According to ML-r2SCAN, As1 Ca2 P7 Th6 (space group Cm) has a ΔHf of -1.66 eV atom⁻¹.

At the ML model of the study of adsorption in HSE06 (starting from r²SCAN's structures) level, the (100) Al1 Ca3 Sb3 surface (space group Pnma) shows a ΔE_H* (HSE06) of 0.72 eV.

According to ML-HSE06+SOC, MgS0.1875Se0.8125/GaAs0.5625Sb0.4375 (substrate: AlAs(001)) (remark: this method failed a lab check) has a valence band offset of MgS0.1875Se0.8125 with respect to GaAs0.5625Sb0.4375 of -2.35 eV.

According to ML-r²SCAN+rVV10, 2L-NbMoS4 (remark: this method failed a lab check) has a separation work of 0.379 J/m^2.